Surrogate-model predictions

crystal; functional; remark; interface separation energy [J/m^2]
CaMg2As2(0001) (P-3m1)/MgI2(0001) (P-3m1); ML-estimated r2SCAN+rVV10; -; 0.3
Co2FeAl(111) (Fm-3m)/YSF(0001) (P63/mmc); ML-estimated r2SCAN+rVV10; this method failed a lab check: work of separation; 1.07
CoGa(110) (Pm-3m)/ScSi(010) (Cmcm); ML-estimated r2SCAN+rVV10; -; 2.55
MoTe2(001) (P21/m)/AlGaN2(010) (Pmc21) [wurtzite (10-10)]; ML-estimated r2SCAN+rVV10; this method failed a lab check: work of separation; 0.45
ZrO2(110) (Fm-3m)/SrO(100) (Fm-3m); ML-estimated r2SCAN+rVV10; -; 0.83
Pt6Si5(001) (P21/m)/SrSn(111) (Cmcm); ML-estimated r2SCAN+rVV10; -; 2.05
SrHg(100) (Pm-3m)/TmIn3(100) (Pm-3m); ML-estimated r2SCAN+rVV10; -; 1.62
CaMg2Sb2(0001) (P-3m1)/Si(111) (Fd-3m); ML-estimated r2SCAN+rVV10; -; 1.54